Calculated results with some random noise added

α-Al2O3, diffusing Ga interstitials in the +1 charge state by approximate HSE06 => diffusion barrier (in all three dimensions) 1.61 eV